Estimated by a model fitted to DFT

orthorhombic Nb2C(201) grown on rhombohedral CrCl3(0001); surrogate r²SCAN+rVV10 (remark: this method failed a lab check: work of separation); ideal work of separation: 0.63 J/m2
monoclinic Ni3Sn4(100) grown on tetragonal CoSn2(100); surrogate r²SCAN+rVV10; ideal work of separation: 1.95 J/m2
fcc Cu(100) grown on cubic SrTe(100); surrogate r²SCAN+rVV10 (remark: this method failed a lab check: work of separation); ideal work of separation: 1 J/m2
Cu3Au-type VIr3(111) grown on orthorhombic CaTi2O4(001); surrogate r²SCAN+rVV10; ideal work of separation: 2.86 J/m2
cubic V3Si(111) grown on trigonal Sb2Te(0001); surrogate r²SCAN+rVV10; ideal work of separation: 2.71 J/m2
face-centered cubic Au(100) grown on zircon TbVO4(110); surrogate r²SCAN+rVV10 (remark: this method failed a lab check: work of separation); ideal work of separation: 0.62 J/m2
full-Heusler Co2FeAl(110) grown on cubic LaPd3(110); surrogate r²SCAN+rVV10; ideal work of separation: 3.7 J/m2
cubic CoSi2(110) grown on tetragonal CuGaS2(110); surrogate r²SCAN+rVV10 (remark: this method failed a lab check: work of separation); ideal work of separation: 1.63 J/m2
Cmcm Zr3AlN(010) on Pm-3m MgAg(110); surrogate r²SCAN+rVV10; ideal work of separation: 2.82 J/m2
cubic CoSi2(111) grown on A15 Nb3Te(111); surrogate r²SCAN+rVV10; ideal work of separation: 3.78 J/m2
monoclinic TaAs2(10-1) grown on tetragonal Ta3B2(110); surrogate r²SCAN+rVV10; ideal work of separation: 3.92 J/m2
P63mc BeO(11-20) on F-43m ThNiSn(110); surrogate r²SCAN+rVV10; ideal work of separation: 0.72 J/m2
C2/m Ta2Te3(20-1) on I41/amd SrCu2O2(100); surrogate r²SCAN+rVV10 (remark: this method failed a lab check: work of separation); ideal work of separation: 0.75 J/m2
cubic Si(100) grown on orthorhombic FeP2(101); surrogate r²SCAN+rVV10; ideal work of separation: 2.33 J/m2
rhombohedral RbTmO2(10-14) grown on cubic GaSb(110); surrogate r²SCAN+rVV10; ideal work of separation: 0.54 J/m2
orthorhombic Cu2GeTe3(010) grown on orthorhombic ThSe2(101); surrogate r²SCAN+rVV10 (remark: this method failed a lab check: work of separation); ideal work of separation: 0.48 J/m2